Output of a DFT surrogate for real and hypothetical materials:

Within ML-HSE06, the (101) face of B1 Mg2 Nb1 O6 [Pnma] (from the bulk band edges) is found to have an IP of 7.52 eV.
Within ML-HSE06, the (10-12) face of Al2 S4 V1 [P-3m1] (from the bulk band edges) is found to have an IP of 5.35 eV.
Within ML-HSE06, the (011) face of Rb1 Te3 Tm1 Zn1 [Cmcm] (from the bulk band edges) (remark: 4f levels left out) is found to have an IP of 5.19 eV.
Within ML-HSE06, the (210) face of Be1 Sc2 Se4 [Pnma] (from the bulk band edges) is found to have an IP of 6.21 eV.
Within ML-HSE06, the (110) face of wurtz-stannite Cu2CdSiSe4 (from the bulk band edges) is found to have an IP of 5.40 eV.
The (22-1) face of sodium yttrium oxide (NaYO2) [C2/c] (from the bulk band edges) was studied in ML-r2SCAN, where its IP equals 4.97 eV.
The (11-20) surface of Cu2SiSnO6 [R3c] (from the bulk band edges) was studied in ML-HSE06, where its IP equals 8.64 eV.
The (01-12) face of Ba1 O6 Si2 Zn1 [R-3] (from the bulk band edges) was studied in ML-HSE06, where its IP equals 8.02 eV.